Estimates for ideal, clean interfaces

Calculations on cubic lanthanum (110)/gold (111) with estimated r2SCAN+rVV10 yield a work of separation of 3.4 J/m².